Machine-learning estimates, not calculations

surrogate r2SCAN run on SiC (space group P63mc), C-site Bi with an adjacent C vacancy in charge state +1, 4H finished: migration energy = 6.04 eV
ML-predicted r2SCAN run on Al2O3 (space group C2/m), Sc migration by the interstitial mechanism, θ-phase, charge +1 finished: migration barrier = 1.1 eV
surrogate r2SCAN run on AlAs (space group F-43m), lanthanum migration by the vacancy mechanism, zinc-blende, on Al's site, paired with a vacancy of Al, charge -3 finished: diffusion barrier = 2.34 eV
ML-predicted HSE06 run on rhombohedral LiTaO3, 0 state of Ge_int finished: energy barrier for diffusion (excluding formation) = 0.78 eV